{"formula": "single-layer WSSe (S side down)/Cu(111) interface", "xc": "ML-r2SCAN+rVV10", "unrelaxed work of separation [J/m²]": 0.8}
{"formula": "Li5BO4", "sg": "No. 221", "xc": "ML-r2SCAN, quasi-harmonic to first order", "mean linear thermal expansion at 300 K by r2SCAN [10⁻⁶/K]": 19}